The (331) surface of ZnO (Fm-3m) (from the bulk band edges) was studied in ML-r2SCAN, where its E_vac − E_VBM equals 5.71 eV.